Output of a DFT surrogate for real and hypothetical materials (not calculations)

With ML-r²SCAN+U, we obtain for PbMn2ZrO8 [Cmmm] (at 300 kelvin) a Γ_4ph as a percentage of Γ_total for heat-carrying phonons of 7.2.
Calculations on MgEr2O4 [Fd-3m] (at 300 kelvin) with ML-r²SCAN yield a Γ_4ph as a percentage of Γ_total for heat-carrying phonons of 4.12.
Calculations on Mn3InGaO6 [R3m] (at 300 kelvin) with ML-r²SCAN yield a Γ_4ph as a percentage of Γ_total for heat-carrying phonons of 7.8.
With ML-r²SCAN, we obtain for Rb2Li4B3N3O3 [P-1] (at 300 kelvin) a Γ_4ph as a percentage of Γ_total for heat-carrying phonons of 19.0.
Calculations on BaAgBiTe3 [P-1] (at 300 kelvin) with ML-r²SCAN+rVV10 yield a Γ_4ph as a percentage of Γ_total for heat-carrying phonons of 12.2.
Calculations on SrMgSe2 [R-3m] (at 300 kelvin) with ML-r²SCAN+rVV10 yield a Γ_4ph as a percentage of Γ_total for heat-carrying phonons of 14.1.
Calculations on K2Pd3O4 [Fmmm] (at 300 K) with ML-r²SCAN+rVV10 yield a Γ_4ph as a percentage of Γ_total for heat-carrying phonons of 16.4.
With ML-r²SCAN, we obtain for cesium tantalate (CsTaO3) [P21/c] (at 300 kelvin) a Γ_4ph as a percentage of Γ_total for heat-carrying phonons of 12.4.